Estimates, from a fitted model

Table. ML-estimated static dielectric constant.
PbIBr [Pnma] = 31
Fe6 O13 Sr2 Zn2 = 14
tetragonal Cu1 I2 [I41/acd] = 7.8
LiNO2 = 5.8
monoclinic MgZr0.95Sc0.05Ta2O8 [P2/c] = 21
K0.4Cs0.6Cl = 5.9
Br14 Cs6 Sn2 W1 = 10
Eu2 O8 Rh2 Si1 = 14
Au2 Ca1 F8 = 4.7
tetragonal Cd0.96Zn0.04As2 [I4122] = 17
Ba0.52Ca0.48TiO3 = 592
Eu2B4.85Li0.15ClO9 = 7.4
F37 I1 Mn3 Sr1 Ta6 = 6.1
As1 B1 O7 Zn3 = 10
NaP14.25Sb0.75 = 13
Eu3 Nb2 O17 Sc5 = 27